Machine-learned estimates follow: all values approximate what the named method would give, and none is a calculation or measurement. Some random noise has been added.

In the case of Sn on a host lattice site at the plane of contact between CaGe (CrB type) and Si(110) (remark: an idealized interface), the energy of segregation (dopant at the optimal interface site minus dopant in the semiconductor) from ML-predicted r2SCAN is about -0.4 eV.
Our ML-predicted r2SCAN estimate of the minimum segregation energy (interface minus semiconductor interior, at the most favourable site) for the Mg-on-Ge substitution at the junction of Sc (hcp) and Ge(001) (remark: an idealized interface) is -1.4 eV.
The ML-predicted r2SCAN result for the segregation energy (dopant energy at the best interface site minus that inside the semiconductor) of one Cr atom in an interstitial position at the buried interface of TaB2-covered Si(111) (remark: an idealized interface) is about -2.5 eV.
For interstitial vanadium at the buried interface of TiGe2 (C54)-covered SiGe(001) (remark: an idealized interface), we find the ML-predicted r2SCAN best-site segregation energy (interface minus semiconductor interior) to be -1.42 eV.
Q: What is the ML-predicted r2SCAN segregation energy (negative when the best interface site is more stable than a site inside the semiconductor) for an interface between Ni3Si and Ge(001) containing a substitutional P atom (remark: an idealized interface)? A: about -1.81 eV.
Here the interface segregation energy for O at an interstitial site at the SiGe(001) face beneath a layer of AuGa2 (remark: an idealized interface) is given by ML-predicted r2SCAN as -0.49 eV.
With the ML-predicted r2SCAN functional, the dopant segregation energy (positive if the dopant prefers the semiconductor interior to every interface site) for the Sb_Ge substitutional defect at the interface of Ti5Si3 on Ge(001) (remark: an idealized interface) works out to about -0.96 eV.
For a system consisting of a substitutional P atom at the buried interface of Y3Si5-covered SiGe(001) (remark: an idealized interface), the ML-predicted r2SCAN segregation energy per dopant atom is about -1.16 eV.
